Source of all values: a machine-learned model estimating the named method's output, not calculations or measurements. Some random noise has been added.

According to ML-r2SCAN+rVV10, the relaxed work of separation (cost per unit area of detaching the film, with the impurity on the more favourable face) for the interface between CuAu(101) and LiF(001) (rock salt structure) containing 10.1 B atoms per square nanometre (remark: this method failed a lab check: a work of adhesion's change between two substrates) equals 0.48 J/m2.
For the binding energy (drop in energy from two distant neutral defects to one neutral pair) of Au at an interstitial site taken up by a vacancy on the O sublattice in α-Al2O3, ML-HSE06 yields 8.5 eV.
ML-r2SCAN puts the interfacial dopant segregation energy for substitutional Sb on the Ge site located at the Ge(111)/Bi boundary (remark: an idealized interface) at -1.1 eV.
[ML-r2SCAN] The relaxed work of adhesion for the Sn(100)/HfO2(001) (baddeleyite structure) boundary decorated with an amount of H equivalent to 1/4 ML (remark: not checked against measurements) is 0.0 J/m2.
We consider the Na_i defect immediately neighbouring a substitutional Pd atom in germanium, for which the ML-HSE06 binding energy (neutral pair relative to its separate neutral parts, positive if bound) is 1.3 eV.
Next is the Cr interstitial at the interface that Si(001) forms with amorphous Zn0.7Zr0.3O1.3 (remark: an idealized interface; a learned potential made the glass), where ML-r2SCAN puts the segregation energy per atom (most stable interface position minus a position inside the semiconductor) at 0.0 eV.
Modelling Re(0001)/molybdenum disilicide-type MoSi2(001) with Zr at an areal density of 2.8 nm^-2 between film and substrate (remark: not checked against measurements) with ML-r2SCAN, one finds that the relaxed interfacial work of separation is 3.61 J/m2.
With ML-r2SCAN, the segregation energy (best interface site versus semiconductor bulk, negative values favour pile-up) for substitutional In on the Si site at the buried interface of V2H-covered Si(001) (remark: an idealized interface) is about -1.36 eV.
Checked the ML-r2SCAN+rVV10 relaxed separation work (lower of the values for leaving the impurity on the film or on the substrate) for Pb(111)/NaCl(001) (rock salt structure) with 7.3 atoms of Al per square nanometre between film and substrate (remark: this method failed a lab check: a work of adhesion's change between two substrates) and got 0.43 J/m².
Method: ML-r2SCAN+rVV10; property: film-substrate work of separation (including relaxation, with the impurity remaining on the surface where it is more stable); structure: the Pd(111)-on-rock salt-type BaO(001) interface carrying B at 1/2 monolayer coverage (remark: this method failed a lab check: a work of adhesion's change between two substrates); value: about 3.3 J/m².
Next is an extra Ru atom between lattice sites at the interface that Si(110) forms with CaSi (remark: an idealized interface), where ML-r2SCAN puts the segregation energy per atom (most stable interface position minus a position inside the semiconductor) at about -1.4 eV.
For an extra Ru atom between lattice sites at the plane of contact between amorphous Zr0.9Al0.1O1.95 and Si(001) (remark: an idealized interface; a learned potential made the glass), the energy of segregation (dopant at the optimal interface site minus dopant in the semiconductor) at the ML-r2SCAN level of theory is -0.34 eV.
What does ML-HSE06 give for the pair binding energy (energy of the isolated neutral defects minus that of the neutral pair) of substitutional Sb on the Ge site with the Pt-on-Ge substitution as its nearest neighbour in SiGe, ordered as zinc blende (the real alloy is random)? about 1.2 eV.
